Estimates, from a fitted model

# ML-estimated band gap [electron volts]; ML-estimated bulk modulus B [GPa]; ML-estimated Debye temperature [K]; ML-estimated thermal conductivity k [W/m·K]; ML-estimated melting temperature T_m [K]
Mg$_{2}$LiInS$_{4}$ = 3.89 49 320 4.78 1431
SrHgV$_{2}$O$_{7}$ = 2.71 59 290 1.31 1126
Rb0.25Cs0.75PbI3 (Cmcm) = 2.02 11 100 0.238 715
CsLaCoSe$_{3}$ = 1.31 24 162 0.82 1313
Ge0.47Pb0.53Se = 0.77 39 165 0.65 924
Ce$_{0.94}$Sm$_{0.06}$V$_{2}$BiO$_{8}$ (I4$_{1}$/amd, no. 141) = 1.67 110 344 1.95 1626
CuIn$_{0.88}$Ga$_{0.12}$Se$_{2}$ = 1.07 57 227 3.65 1200
RbTeAs$_{3}$O$_{11}$ = 3.64 50 340 2.84 1097
B$_{3}$Ca$_{3}$NO$_{10}$ = 4.40 80 503 2.50 1324
SmScAs2S8 = 2.05 35 252 1.60 1102
K2Hg3(SnTe4)2 (Aea2) = 1.02 17 119 0.391 742
Cs$_{2}$NbZnSe$_{4}$ = 2.25 17 135 0.73 1215
CsGaF4 = 8.10 34 263 1.65 916
CaFeC$_{2}$N$_{3}$ = 2.51 58 406 4.47 1151
Ce0.95Sm0.05Zn3P3 = 0.43 74 337 2.95 1498
NaTaSi$_{2}$Se$_{3}$S$_{4}$ = 1.91 23 202 0.99 1038